Estimates, from a fitted model

Table. ML-estimated coefficient of thermal conductivity [W m⁻¹ K⁻¹].
K0.79Cs0.21Cl = 2.35
Mo0.8Pd0.2 = 29.6
Sc0.58Al0.42N = 9.4
Be0.3Zn0.7Se [F-43m, No. 216] = 5.8
YAgSeS = 0.93
Ge0.8Sn0.2 = 7.9
TiSbBr7 = 0.55
Cu3NbS3.1Se0.9 = 2.99
Mn2SmWO6 = 2.35
PtPS = 8.5
Mg3As1.9Zn0.1 = 2.93
TaP0.9As0.1 = 13.5
ZrC0.6Ge0.4 = 25.8
Rb0.05Cs5.95MnSe4 = 0.60
Ba0.1004Ca0.9036Mg0.982Mn0.003Fe0.011C2O6 = 4.66
NaSbGeSe2S2 = 0.81
MnTb3TaO9 = 1.59
BiMgRb = 2.57
Mg3AlCdAgTe6 = 0.83
PdNb2S6 = 13.0
PbSi7 = 11.1
Hf0.7Ti0.3Te2 [P-3m1, No. 164] = 1.72
Zr3Se4I = 3.99
MoIrBa2O6 = 2.75
CdKP = 3.48
NaHoMo2O8 = 2.72
Mg2Sn0.71Si0.29 = 3.88
Hf2Fe2Te7 = 1.59
Mn0.97Rh0.03As = 7.2
Ge2Ni3Sr = 18.4
CeSO3 = 2.69
KBiTe2 = 0.78